## SrB2O4 (Cccm)
ML-r²SCAN results
electron polaron binding energy: 179 meV

## V5CdTl4O15Cl (P21)
ML-r²SCAN results
electron polaron binding energy: 250 meV

## K2LiInH6 (R-3m)
ML-r²SCAN results
electron polaron binding energy: 131 meV

## Bi11Al5O24 (P1)
ML-r²SCAN results
electron polaron binding energy: 174 meV

## YTlSe2 (R-3m)
ML-r²SCAN+rVV10 and r²SCAN results
electron polaron binding energy: 50 meV

## Ge2GaBSe4 (I-4)
ML-r²SCAN results
electron polaron binding energy: 8 meV

## Cu2BaO4 (I41/a)
ML-r²SCAN results
electron polaron binding energy: 106 meV

## CsF (Pm-3m)
ML-r²SCAN results
electron polaron binding energy: 170 meV

## ZrTeP2O8 (Cm)
ML-r²SCAN results
electron polaron binding energy: 287 meV

## NaC3O3N3H3F (R3m)
ML-r²SCAN+rVV10 and r²SCAN results
electron polaron binding energy: 306 meV

## BiK2Rb (Fm-3m)
ML-r²SCAN results
electron polaron binding energy: 5 meV

## AgAlOS (Cc)
ML-r²SCAN results
electron polaron binding energy: 46 meV